Approximate values: calculated results with some random noise added.

Question: For a nearest-neighbor Ca_Zr–C_O pair in monoclinic ZrO2, what is the binding energy (positive if they attract) (Fermi level at the conduction band's bottom) in approximate HSE06? Answer: about -1.34 eV.
For the binding energy (positive if they attract) (B_Si(-1) + v_Si(-1) → B_Si–v_Si(-2)) of a nearest-neighbor v_Si–B_Si pair in zincblende SiGe (atomically ordered alloy) (remark: B_Si–v_Si can rearrange into a lower defect; B_Si(-1) can rearrange into a lower defect), approximate r²SCAN yields about -0.46 eV.
The approximate HSE06 binding energy (positive if they attract) (Sn_Ga(+1) + H_i(+1) → Sn_Ga–H_i(+2)) for Sn on Ga's site next to interstitial H in wurtzite GaN (P63mc) is -0.25 eV.
Estimated binding energy (positive if they attract) (Ca_Hf(-2) + F_i(-1) → Ca_Hf–F_i(-3)) for a nearest-neighbor F_i–Ca_Hf pair in m-HfO2 (remark: Ca_Hf–F_i can rearrange into a lower defect; F_i can rearrange into a lower defect) (approximate r²SCAN): -0.3 eV.
The approximate HSE06 value of the binding energy (positive if they attract) (Fermi level at the conduction band's bottom) for a nearest-neighbor H_i–v_Ge pair in alpha-quartz GeO2 (remark: v_Ge–H_i(-3) may not be converged; v_Ge–H_i can rearrange into a lower defect; v_Ge(-4) may not be converged; v_Ge can rearrange into a lower defect; the host may rearrange around H_i(-1)) is about 2.82 eV.
Density functional theory with approximate HSE06 puts the binding energy (positive if they attract) (Fermi level at the valence band's top) for Sn on Ga's site next to interstitial F in InGaZnO4 (P2/m, an ordered alloy) (remark: F_i can rearrange into a lower defect) at about -0.08 eV.
The approximate r²SCAN number for the binding energy (positive if they attract) (H_i(-1) + H_i(+1) → H_i–H_i(0)) of a nearest-neighbor H_i–H_i pair in diamond cubic Si is about 1.62 eV.
For the binding energy (positive if they attract) (C_O(+3) + Y_Zr(-1) → C_O–Y_Zr(+2)) of a nearest-neighbor Y_Zr–C_O pair in baddeleyite (ZrO2), approximate r²SCAN yields 0.97 eV.
The value we adopt for the approximate HSE06 binding energy (positive if they attract) (Sr_La(-1) + v_Al(+2) → Sr_La–v_Al(+1)) of a nearest-neighbor v_Al–Sr_La pair in rhombohedral perovskite AlLaO3 (remark: the host may rearrange around Sr_La–v_Al(+1); a lower state of Sr_La–v_Al(+1) may be missing; the host may rearrange around v_Al(+2); a lower state of v_Al(+2) may be missing) is 1.13 eV.
The table lists the approximate HSE06 binding energy (positive if they attract) (Fermi level at the conduction band's bottom) for a nearest-neighbor Cl_S–Al_Zn pair in zincblende ZnS (remark: the host may rearrange around Al_Zn–Cl_S(0)) as about 0.8 eV.
Next is Sn on Zn's site next to interstitial H in wurtzite ZnO (P63mc), where approximate HSE06 puts the binding energy (positive if they attract) (Sn_Zn(+1) + H_i(+1) + e⁻ → Sn_Zn–H_i(+1)) at 0.65 eV.
For the binding energy (positive if they attract) (Mg_B(-1) + H_i(+1) → Mg_B–H_i(0)) of Mg on B's site next to interstitial H in BN (F-43m), approximate HSE06 yields about 1.83 eV.
Here the binding energy (positive if they attract) (Hf_Si(0) + P_Si(+1) → Hf_Si–P_Si(+1)) for a nearest-neighbor P_Si–Hf_Si pair in α-quartz SiO2 (P3221) is given by approximate r²SCAN as 0.6 eV.
The predicted binding energy (positive if they attract) (B_C(-1) + v_C(0) → B_C–v_C(-1)) for B on C's site next to a vacancy of C in 3C-SiC (F-43m), using approximate r²SCAN, is 0.06 eV.
Within the approximate r²SCAN approximation, the binding energy (positive if they attract) (C_O(+2) + Mg_Ga(-1) → C_O–Mg_Ga(+1)) for C on O's site next to Mg on Ga's site in beta-Ga2O3 (C2/m) (remark: the host may rearrange around C_O–Mg_Ga(+1); the host may rearrange around C_O(+2)) takes the value about 0.82 eV.
Based on approximate HSE06, the binding energy (positive if they attract) (Fermi level at the valence band's top) for a nearest-neighbor Ge_Al–Ge_Al pair in α-Al2O3 is estimated at about -0.11 eV.
